Crystal  Symmetry  Theory  Remark  Result
Pm-3m CsBr(110) on P2/c MgWO4(11-1), fit 3  -  ML-r2SCAN+rVV10  this method failed a lab check  work of interfacial separation 0.42 J m-2
ScAl3 on ZnTe(001)  -  ML-r2SCAN meta-GGA  -  interfacial energy 0.49 J m-2
Ba₂Ac₂HgI₂O₁₁  I4/mcm  ML-HSE06 hybrid DFT  -  predicted band-gap energy 3.12 eV
PrBi₂O₄Cl  P4/mmm  ML-r2SCAN meta-GGA  -  high-frequency dielectric constant ε∞ 5.20
rhombohedral La₄Ti₃O₁₂(0001) with a rhombohedral KDyS₂(0001) overlayer  -  ML-r2SCAN+rVV10  this method failed a lab check  work of interfacial separation 0.75 J m-2
In₀.₅Al₀.₁₈₇₅Ga₀.₃₁₂₅As/In₀.₄₃₇₅Ga₀.₅₆₂₅As₀.₇₅P₀.₂₅ interface on a (001) InAs₀.₁₂₅P₀.₈₇₅ substrate  -  ML-HSE06+SOC  this method failed a lab check  conduction band offset ΔEc (positive if lower in In₀.₅Al₀.₁₈₇₅Ga₀.₃₁₂₅As) -0.04 eV
NbCo₅Al  Cmcm  ML-r2SCAN meta-GGA  -  formation energy from the elements -0.11 eV atom⁻¹
BaMn₃S₄  P2₁/m  ML-HSE06 hybrid DFT  -  predicted band-gap energy 2.82 eV
orthorhombic GeSe(100) with a cubic NbN(100) overlayer  -  ML-r2SCAN+rVV10  this method failed a lab check  work of interfacial separation 0.90 J m-2
Al₀.₂₅Ga₀.₇₅As₀.₈₁₂₅P₀.₁₈₇₅/ZnₓMg₁₋ₓS (x = 0.0625) interface on a (001) In₀.₅Ga₀.₅P substrate  -  ML-HSE06+SOC  this method failed a lab check  conduction band offset ΔEc (positive if lower in Al₀.₂₅Ga₀.₇₅As₀.₈₁₂₅P₀.₁₈₇₅) 0.18 eV
amorphous Sb27Si7Se66  -  ML-r2SCAN+rVV10  a learned potential made the glass  formation energy -0.20 eV atom⁻¹
49.2ZnO·43.1SnO₂·2.6In₂O₃·5.1ZrO₂ glass  -  ML-r2SCAN+rVV10  a learned potential made the glass  formation energy -1.79 eV atom⁻¹
F-43m CuCl(110) on Imma Zn2SnO4(001) [spinel (100)]  -  ML-r2SCAN+rVV10  this method failed a lab check  work of interfacial separation 0.82 J m-2
AuP₂(010) surface  P2₁/c  ML-r2SCAN meta-GGA  -  VBM depth below vacuum 4.96 eV
Sr₃Zr₂NbN₆(010) surface  C2/m  ML-r2SCAN meta-GGA  -  vacuum work function 1.99 eV
Si₀.₆₈Al₀.₃₂O₁.₆₂₈N₀.₁₄₂ glass  -  ML-r2SCAN with HSE06's shift  a learned potential made the glass; this method failed a lab check  predicted Tauc gap 6.23 eV